Within ML-r²SCAN, NbCrN/CdSe(0001) is found to have an interface energy of -0.20 J/m².

Within ML-r²SCAN, Na/GaSb(100) is found to have an interface energy of -1.26 J/m².

ZrNi2Ga/F-terminated diamond(110) was studied in ML-r²SCAN, where its interface energy equals -3.80 J/m².

Within ML-r²SCAN, ErPt3/Si(110) is found to have an interface energy of -0.35 J/m².

PtGe2/H-terminated diamond(111) was studied in ML-r²SCAN, where its interface energy equals -0.11 J/m².

Within ML-r²SCAN, NbPt2/Ge(110) is found to have an interface energy of 0.67 J/m².

ZrAl3 on Ge(001) was studied in ML-r²SCAN, where its interface energy equals 0.96 J/m².

Within ML-r²SCAN, TiAl/CdSe(0001) is found to have an interface energy of -0.04 J/m².

Within ML-r²SCAN, MgCu2/Ge(111) is found to have an interface energy of 0.52 J/m².

Within ML-r²SCAN, IrSi/Ga2AsP(110) is found to have an interface energy of 1.31 J/m².

PdGe/Ge(100) was studied in ML-r²SCAN, where its interface energy equals 0.94 J/m².

AuIn2 on AlN(0001) was studied in ML-r²SCAN, where its interface energy equals 2.02 J/m².

Within ML-r²SCAN, ZrGe/InAlP2(001) is found to have an interface energy of 0.22 J/m².

Within ML-r²SCAN, W2B/AlP(001) is found to have an interface energy of 1.99 J/m².

MoIr3/AlGaSb2(110) was studied in ML-r²SCAN, where its interface energy equals 0.81 J/m².

Within ML-r²SCAN, LaRh3/InGaAs2(001) is found to have an interface energy of -0.46 J/m².

ZrZn/Ga2AsP(001) was studied in ML-r²SCAN, where its interface energy equals -0.28 J/m².

Within ML-r²SCAN, Au3Zn/diamond(100) is found to have an interface energy of 4.43 J/m².

Within ML-r²SCAN, Au3In/CdSe(10-10) is found to have an interface energy of 0.33 J/m².

Within ML-r²SCAN, Ag3Sb on GaN(10-10) is found to have an interface energy of 1.47 J/m².

Within ML-r²SCAN, V3Ir/4H-SiC(000-1) is found to have an interface energy of 2.07 J/m².

Within ML-r²SCAN, ZrRuSi/GaN(000-1) is found to have an interface energy of 0.31 J/m².

NbAl3/Ge(110) was studied in ML-r²SCAN, where its interface energy equals 1.24 J/m².

Within ML-r²SCAN, Ti2AlC/SiGe(100) is found to have an interface energy of 0.02 J/m².